compound; space group; system; functional; remark; result
C₈H₁₀KNO₆S; P1̄, no. 2; -; ML-r²SCAN; -; shear elastic modulus 7 GPa
amorphous Si₁₆.₉Sr₈.₅Ti₇.₇La₃.₇O₆₃.₂; -; -; ML-r²SCAN; a learned potential made the glass; estimated band gap (tail states included) 3.5 eV
Dy₂TaBi₃WO₁₃; P1̄, no. 2; Cr dopant on a Ta site (CrTa); ML-HSE; "further charges may be stable; 4f levels left out"; (+1/0) charge transition level above the VBM 0.6 eV
LuNb₈; I4/mmm, no. 139; -; ML-r²SCAN; -; intrinsic resistivity at 300 K 54 μΩ cm
C₁₃H₂₀BrNO₄; P1̄, no. 2; -; ML-r2SCAN+rVV10; -; effective mass of electrons 10 m_0
Li2SrSe2; P-3m1; -; ML-HSE; -; estimated Eg 3.7 eV
Ba₂Sc₂Te₅; Cmcm, no. 63; (0 0 1)-oriented surface, from the bulk band edges; ML-HSE; -; ionisation energy 4.7 eV
MnCrVO₆; P4₂nm, no. 102; -; ML-r2SCAN+U; -; electronic dielectric constant 10